In0.25Ga0.75As0.3125P0.6875–InP heterointerface, strained to GaAs (001) | ML-HSE06 with spin–orbit coupling (remark: this method failed a lab check) | electron barrier from In0.25Ga0.75As0.3125P0.6875 into InP: -0.30 eV
TaTi2AgSnPt2 (P4/mmm) | ML-DFT-r2SCAN | bulk modulus B_0: 164 GPa
CuAl (001) [C2/m]/CaNb2O6 (010) [Pbcn] stack | ML-r2SCAN+rVV10 with HSE06 band edges (remark: this method failed a lab check) | n-type SBH: 0.72 eV
ordered Mg0.75Zn0.25S (Pmn2_1), Au replacing Zn | an ML model of the study of a defect (r2SCAN, against HSE06's band edges, with one trapped carrier's self-interaction removed) (remark: further charges may be stable) | defect formation energy (DFE) with E_F at the center of the band gap, under defect-favoring growth conditions: 0.99 eV
amorphous Ti47Hf30Al23 oxide | ML-r2SCAN+rVV10 (remark: a learned potential made the glass) | density (d): 5.67 g cm⁻³
melt-quenched amorphous Si–La–O (22.1 at.% Si, 13.5 at.% La and 64.4 at.% O) | an ML model of a learned potential | mass per unit volume: 3.95 g cm⁻³
LaCoC2 (P4_1) | ML-DFT-r2SCAN | modulus of rigidity (G): 76 GPa
Bi14Mo5O36 (C2), interstitial H atom | ML-r2SCAN with HSE06 band edges (remark: further charges may be stable) | (0/-) CTL above the VBM: 3.22 eV